ML estimates for possibly hypothetical materials:

Crystal & Space group & Theory & Bulk-to-shear modulus ratio \\
\hline
BiAl2As & I-42d, #122 & ML-r2SCAN+rVV10 & 1.79 \\
tetragonal Zn$_2$GeS$_4$ & P4/nnc & ML-r²SCAN & 1.71 \\
rhombohedral Zr$_3$Sc$_5$Ge$_8$ & R$\bar{3}$m & ML-r²SCAN & 1.82 \\
trigonal PdMgCaF$_6$ & P$\bar{3}$1c & ML-r2SCAN+U & 2.50 \\
hexagonal Ni$_2$ZrYP$_2$ & P6$_3$/mmc & ML-r²SCAN & 1.76 \\
monoclinic ScY$_2$LaSb$_4$ & P2/m & ML-r2SCAN+rVV10 & 1.71 \\
monoclinic Tb$_2$SiB$_2$O$_8$ & P2$_1$ & ML-r²SCAN & 1.82 \\
SrBeTe2 & Pna21 & ML-r²SCAN & 2.12 \\
cubic Cr$_6$CIn & Pm$\bar{3}$ & ML-r²SCAN & 1.121 \\
Ca3Cu2Al2 & I-4 & ML-r²SCAN & 2.37 \\
monoclinic MoCa$_2$AuS$_6$ & P2$_1$/c & ML-r²SCAN & 2.36 \\
monoclinic Pd$_7$Ce$_3$P$_4$ & C2/m & ML-r²SCAN & 2.62 \\
tetragonal Rh$_2$TbO$_2$ & I4/mmm & ML-r²SCAN & 2.80 \\
hexagonal Pt$_3$NbGd$_6$Tb & P$\bar{6}$m2 & ML-r²SCAN & 2.81 \\
monoclinic V$_6$TiC$_3$S$_6$ & C2/m & ML-r²SCAN & 1.29 \\
orthorhombic Ga$_5$Ir$_6$Mn & Immm & ML-r²SCAN & 2.52 \\
hexagonal Mn$_2$Sc$_3$As$_3$ & P6$_3$/mcm & ML-r²SCAN & 1.51 \\
Mg2MnAu4Ni & R-3m & ML-r²SCAN & 3.88 \\
orthorhombic Au$_6$Ag$_5$Ga$_2$Mg$_6$Ca & Pmm2 & ML-r²SCAN & 3.19 \\
CuAg10Au4Cl8F8 & P21/c & ML-r²SCAN & 4.89 \\
cubic Co$_3$Ge & Pm$\bar{3}$n & ML-r²SCAN & 2.63 \\
trigonal Zn$_{13}$Pd$_2$ & P$\bar{3}$m1 & ML-r²SCAN & 2.58 \\
tetragonal Mg$_6$BaSb$_2$ & P4/mmm & ML-r²SCAN & 1.90 \\
monoclinic CoZrSc$_4$ & C2/m & ML-r²SCAN & 1.73 \\
hexagonal Y$_2$Si$_4$Te$_3$Ir$_6$Pd$_2$ & P6/mmm & ML-r²SCAN & 2.46 \\
monoclinic SnCa$_2$As$_2$ & P2$_1$/c & ML-r²SCAN & 1.70 \\
hexagonal Al$_3$Au$_2$RhZr$_3$ & P$\bar{6}$2m & ML-r²SCAN & 2.08 \\
Ni2Ir3 & R-3m & ML-r²SCAN & 1.87 \\
orthorhombic InSr$_4$GeN$_2$ & Amm2 & ML-r²SCAN & 1.59 \\
tetragonal Zn$_2$Mg$_2$Sr & I4/mmm & ML-r²SCAN & 2.23 \\
hexagonal Si$_2$GeTe & P$\bar{6}$m2 & ML-r²SCAN & 1.56 \\
hexagonal Fe$_6$Si$_2$Sn & P$\bar{6}$2m & ML-r²SCAN & 2.66 \\